ScAs(100) deposited on MnS(100)
functional: ML-r2SCAN+rVV10
remark: this method failed a lab check
work per unit area to separate the interface into two free surfaces: 1.1 J m-2